These calculated values have been blurred a little, so none is exact

- CaF2 (space group Fm-3m), interstitial indium diffusion, fluorite-type, charge +3: approximate r2SCAN (remark: r2SCAN's barrier changed by -0.52 eV from the smaller supercell to the larger, so it may not be converged in the cell's size; In r2SCAN a form with the displaced host atom further from the guest, or the host further rearranged, lies up to 0.4 eV below the lowest compact form; The lowest form's or the saddle's largest moves, in the smaller cell and then in HSE06, add up to over 0.8 Å, so HSE06's value is less sure) migration enthalpy (in all three dimensions) 1.83 eV
- wurtzite GaN (space group P63mc), As on N's site next to B on Ga's site: approximate HSE06 binding energy (positive if they attract) (As_N(+1) + B_Ga(0) → As_N–B_Ga(+1)) 0.69 eV
- ZnO, vacancy-assisted Ca on Zn sites (with V_Zn) carrying total charge -2, wurtzite: approximate r2SCAN migration barrier (within the (0 0 1) plane) 1.11 eV
- antiferrodistortive SrTiO3, La on Sr's site next to Na on Sr's site: approximate HSE06 (remark: sensitive to the host's soft mode; the perfect host can distort, which the reference lacks) pair binding energy for a Fermi level at the conduction band's bottom -0.04 eV